Surrogate-model predictions

TiN(001) on TiSi(110) (FeB structure) by ML-predicted r²SCAN+rVV10 (remark: this method has passed no lab check, and failed one on pairs that react) → work of interfacial separation per unit area 1.8 J m-2
MnAs(10-11)/IrO<sub>2</sub>(100) junction by ML-predicted r²SCAN+rVV10 → interface separation energy 2.7 J m-2
Hf<sub>3</sub>Ge(100)/TiN(100) junction by ML-predicted r²SCAN+rVV10 → interface separation energy 2.8 J m-2
BeSiN<sub>2</sub>(100)/Al<sub>4</sub>CO<sub>4</sub>(010) junction by ML-predicted r²SCAN+rVV10 → interface separation energy 2.3 J m-2